Estimated by a model fitted to DFT

crystal	symmetry	case	method	result
4H-silicon carbide	-	In(Si)-Mg(Si) associate	ML-hybrid DFT (HSE06)	binding energy (positive if they attract) (between neutral defects) 0.38 eV
monoclinic HfO2	P21/c	Ca on Hf's site next to Ca on Hf's site	surrogate hybrid DFT (HSE06)	binding energy (positive if they attract) (Ca_Hf(-2) + Ca_Hf(0) → Ca_Hf–Ca_Hf(-2)) 0.86 eV